{"formula": "cubic ZnS(100)/ZnTe(100) stack, coincidence cell 2", "xc": "ML-r²SCAN+rVV10 with HSE06 band edges", "VBO (ZnS relative to ZnTe) [eV]": -1.23}